According to ML-r²SCAN, orthorhombic Ac3TaO7 (Cmcm, orthorhombic) has a m_h* of 2.14 m₀. At the ML-r²SCAN level, trigonal BaCa2PI3 (P-31c, trigonal) shows a m_h* of 2.58 m₀. At the ML-r²SCAN level, trigonal LiCrS2 (P-3m1, trigonal) shows a m_h* of 2.08 m₀. According to ML-r²SCAN, hexagonal KAlGeO4 (P6_3, hexagonal) has a m_h* of 4.9 m₀. At the ML-r²SCAN level, cubic K2LiRhF6 (Fm-3m, cubic) shows a m_h* of 10.1 m₀. According to ML-r2SCAN+U, triclinic Mn3Fe2W(AsO4)6 (P1, triclinic) has a m_h* of 10.3 m₀. At the ML-r²SCAN level, orthorhombic Sr3Sn2O7 (Cmcm, orthorhombic) shows a m_h* of 4.1 m₀. According to ML-r2SCAN+rVV10, monoclinic C10H14N2O6S2 (P2_1/c, monoclinic) has a m_h* of 7.1 m₀.